Surrogate-model predictions

Within ML-estimated HSE06, Nb replacing an Al atom beside Mg in place of one Al atom in α-Al2O3 is found to have a charge-neutral pair binding energy of 4.94 eV.
Within ML-estimated HSE06, the Ba_Zr-H_i pair in monoclinic ZrO2 is found to have a binding energy (positive if they attract) (Ba_Zr(0) + H_i(+1) → Ba_Zr–H_i(+1)) of 0.43 eV.
Co at an interstitial site directly beside an empty Zn lattice site in wurtzite ZnO was studied in ML-estimated HSE06 (remark: shallow levels aren't counted), where its transition level above valence band (+2/+1) equals 0.08 eV.
Within ML-predicted HSE06, a complex of one Ni atom in place of a host Ga atom and substitutional N on the P site at nearest-neighbour separation in zinc-blende GaP (remark: shallow levels aren't counted) is found to have a ε(0/-1) − E_V of 0.28 eV.
Chlorine at an arsenic site paired with a vacant aluminum site in zinc-blende AlAs was studied in ML-HSE06 (remark: shallow levels aren't counted), where its (+1/0) level measured from the valence band maximum equals 0.52 eV.
Hf substituting for Mg beside a F atom occupying an O site in rock-salt MgO was studied in estimated HSE06 (remark: shallow levels aren't counted), where its ε(+2/+1) referenced to the valence band edge equals 4.93 eV.
Within ML-HSE06, Br on N's site next to Hf on B's site in bulk hexagonal BN is found to have a binding energy (positive if they attract) (Fermi level at the valence band's top) of -1.05 eV.
Pd interstitial, q = +2 in orthorhombic YF3 was studied in ML-predicted r2SCAN, where its diffusion barrier equals 1.79 eV.
The complex formed by As incorporated on the N sublattice and an interstitial vanadium atom in wurtzite GaN was studied in ML-HSE06 (remark: shallow levels aren't counted), where its donor level (+/0) above E_v equals 2.93 eV.
Within ML-r2SCAN, interstitial Sr atoms with charge +2 in AlN (P63mc) (wurtzite) is found to have a long-range migration barrier of 1.12 eV.
Within surrogate HSE06, the Zr-on-Hf substitution in the first coordination shell of a single S atom replacing O in polar orthorhombic HfO2 is found to have a binding energy (attraction positive) for S_O(+6) + Zr_Hf(0) → S_O–Zr_Hf(+6) of 0.03 eV.
The La_Hf substitutional defect next to substitutional Li on the Zr site in HfZrO4 (Pc) (an ordered alloy) was studied in ML-estimated HSE06 (remark: shallow levels aren't counted), where its -2/-4 ionization level above the VBM equals 2.05 eV.
Within ML-estimated HSE06, the Ca_Sr-V_Ti complex in tetragonal SrTiO3 (I4/mcm) is found to have a binding energy (positive if they attract) (between neutral defects) of -0.04 eV.
Within estimated HSE06, Re on Si's site next to interstitial Na in α-quartz SiO2 (remark: shallow levels aren't counted) is found to have a location of ε(+3/+2) above the valence band edge of 1.3 eV.
Within surrogate HSE06, a single O interstitial in the first coordination shell of one Pd atom in place of a host Si atom in silicon is found to have a pair binding energy (Pd_Si(+1) + O_i(0) → Pd_Si–O_i(+1)) of 0.36 eV.
Cd on interstitial sites carrying total charge 0 in HfSiO4 (I41/amd) (zircon-type) was studied in ML-predicted r2SCAN, where its diffusion barrier equals 0.1 eV.
Zirconium hopping via vacancies in BeO (P63mc) (wurtzite, on Be's site, paired with a vacancy of Be, charge 0) was studied in ML-predicted HSE06, where its activation energy for migration equals 2.45 eV.
A nearest-neighbor pair of an extra, interstitial H atom and an extra, interstitial Co atom in zircon-type ZrSiO4 was studied in surrogate HSE06, where its stabilization energy of the pair in Co_i(+3) + H_i(+1) → Co_i–H_i(+4) equals -0.91 eV.
An extra, interstitial nickel atom beside gallium substituting for germanium in diamond-cubic Ge (Fd-3m) was studied in ML-predicted HSE06, where its binding energy with the Fermi level at the conduction band's bottom equals 0.11 eV.
Within surrogate HSE06, the nearest-neighbour pair of one Se atom in place of a host O atom and the Fe interstitial in InGaZnO4 (P2/m) (an ordered alloy) is found to have a pair binding energy at total charge 0 of 0.18 eV.
Within ML-predicted HSE06, a nearest-neighbor pair of interstitial nickel and a Sb_Sc substitution in bixbyite Sc2O3 (remark: shallow levels aren't counted) is found to have a transition level above valence band (+3/+2) of 2.64 eV.
A single Cl interstitial next to the Be_Si substitutional defect in zinc-blende SiC was studied in surrogate HSE06, where its binding energy for all-neutral constituents equals 4.11 eV.
Sb on interstitial sites, q = 0 in β-Si3N4 was studied in estimated r2SCAN, where its migration barrier equals 0.24 eV.
Within ML-estimated r2SCAN, migration of interstitial Zn in C (Fd-3m) (diamond-cubic, charge 0) is found to have a migration barrier of 2.31 eV.